Learned estimates of DFT results for possibly hypothetical materials

crystal; symmetry; system; method; remark; result
ScIBr2; Cmcm, orthorhombic; -; ML-r2SCAN+rVV10; -; predicted band gap 2.0 eV
InGaAs (In fraction 0.75)/AlGaAs (Al fraction 0.8125) heterojunction, strained to InP (001); -; -; ML-HSE06 + spin-orbit coupling; this method failed a lab check; CBM of Al0.8125Ga0.1875As relative to In0.75Ga0.25As 0.8 eV
Si0.6875Ge0.28125Sn0.03125/Si0.625Ge0.375 on GaAs(110); -; -; ML-HSE06 + spin-orbit coupling; this method failed a lab check; VBM of Si0.6875Ge0.28125Sn0.03125 relative to Si0.625Ge0.375 0.0 eV
CuRh2S4O16; P-1; -; ML-r²SCAN; without LO-TO splitting; highest phonon wavenumber at q = 0 (without LO–TO splitting) 1261 cm^-1
non-crystalline Sb21Te19Ga10Se50; -; -; an ML model of a learned potential; -; density 5.2 g/cm^3
non-crystalline Ge24Sb6S40Te30; -; -; an ML model of a learned potential; -; density 4.0 g/cm^3
MnTiSnO6; P42nm, tetragonal; Ti–Mn exchange defect, charge: 0; ML-r2SCAN+U; -; ΔE for site exchange of a nearby atom pair -0.1 eV
Ca2Mn15FeAsO22; Pna21; -; ML-r2SCAN+U; without LO-TO splitting; highest phonon wavenumber at q = 0 (without LO–TO splitting) 658 cm^-1
IrSb2; P21/c, monoclinic; interstitial nitrogen atom, under the most favorable growth conditions for the defect; ML-r2SCAN with HSE06 band edges; further charges may be stable; defect formation energy at mid-gap 4.0 eV
Hf3Ta12Ru8SO48; Cm; -; ML-r²SCAN; -; predicted band gap 0.3 eV
Zr2Pd deposited on 6H-SiC(000-1); -; -; ML-r²SCAN; -; specific interface energy γi 1.0 J/m^2
monolayer MoSi2N4 on a Sn(101) electrode; -; -; ML-r2SCAN+rVV10 with HSE06 band edges; this method failed a lab check; φBn 0.4 eV
GaN with an a-Be0.9In0.1O1.05 overlayer; -; -; ML-r2SCAN with hybrid band edges; "a learned potential made the glass; this method failed a lab check"; CBM of Be0.9In0.1O1.05 relative to GaN 1.5 eV
β-Al0.75In0.5Ga0.75O3/β-Al1.25In0.5Ga0.25O3 heterojunction, strained to β-Al0.75Ga1.25O3 (010); -; -; an ML model of a dielectric-dependent hybrid + spin-orbit coupling; this method failed a lab check; CBM of β-Al1.25In0.5Ga0.25O3 relative to β-Al0.75In0.5Ga0.75O3 0.5 eV
Sr3Fe(BO3)3; R-3, rhombohedral; -; ML-r2SCAN+U and HSE06; -; optical permittivity ε_opt 3.2
Al2GeSiTe6; P1; Si and Ge on each other's sites, charge: 0; ML-r²SCAN; -; ΔE for site exchange of a nearby atom pair 0.4 eV